Approximate values from a learned model (not simulated directly)

[ML-DFT (r2SCAN)] orthorhombic Zn₂Pt₂RhAuY₃ (space group Amm2): bulk modulus = 118 GPa
[ML-DFT (r2SCAN)] SrAg2RuF8 (space group P2/m): bulk modulus = 40 GPa
[ML-DFT (r2SCAN)] monoclinic RuDyO₄ (space group P2₁/c): bulk modulus = 170 GPa
[ML-DFT (r2SCAN)] tetragonal BiTi₄Hf₄ (space group I4/mmm): bulk modulus = 103 GPa
[ML-DFT (r2SCAN)] CaMnAl3 (space group Pnma): bulk modulus = 65 GPa
[ML-DFT (r2SCAN)] tetragonal Al₂Cu₄Zr (space group P4₂/mnm): bulk modulus = 138 GPa
[ML-DFT (r2SCAN)] rhombohedral Ru₄FeGd₃ (space group R-3m): bulk modulus = 134 GPa
[ML-DFT (r2SCAN)] tetragonal ZnCo₅Nb₂B₂ (space group P4/mbm): bulk modulus = 228 GPa
[ML-DFT (r2SCAN)] trigonal Ga₄Zr₈CN₃ (space group P-3m1): bulk modulus = 148 GPa
[ML-DFT (r2SCAN)] tetragonal Au₄AlSc₆Zr₂ (space group P4/mmm): bulk modulus = 99 GPa
[ML-r2SCAN+U] orthorhombic CaMg₂S₃O₁₂ (space group Pbcm): bulk modulus = 66 GPa
[ML-DFT (r2SCAN)] Ta6Si2P (space group R3m): bulk modulus = 225 GPa
[ML-DFT (r2SCAN)] tetragonal Pt₃AgFe₃Y₄S₂ (space group P4/mmm): bulk modulus = 106 GPa
[ML-DFT (r2SCAN)] cubic CuRhDy₂ (space group Fm-3m): bulk modulus = 100 GPa
[ML-DFT (r2SCAN)] orthorhombic Al₄Zr₂VBa (space group Amm2): bulk modulus = 73 GPa
[ML-r2SCAN+rVV10] orthorhombic Sn₂Bi₂S₅ (space group Cmce): bulk modulus = 39 GPa
[ML-DFT (r2SCAN)] tetragonal Pt₉Mg₂Sc (space group P4/mmm): bulk modulus = 209 GPa
[ML-DFT (r2SCAN)] tetragonal Al₃Lu₈Y₉O₁₂ (space group P4/nmm): bulk modulus = 117 GPa
[ML-DFT (r2SCAN)] hexagonal TlPbCO₃F (space group P-6m2): bulk modulus = 47 GPa
[ML-DFT (r2SCAN)] tetragonal Co₄In₈Zn₄Sr₃Ba (space group P4/nmm): bulk modulus = 51 GPa
[ML-DFT (r2SCAN)] orthorhombic La₄Sb₃Zn (space group Pmm2): bulk modulus = 56 GPa
[ML-r2SCAN+rVV10] trigonal SnCuP (space group P-3m1): bulk modulus = 62 GPa
[ML-DFT (r2SCAN)] orthorhombic ZnY₂Se₄ (space group Pnma): bulk modulus = 59 GPa
[ML-DFT (r2SCAN)] Ba9Ca3Al4N12 (space group R-3): bulk modulus = 66 GPa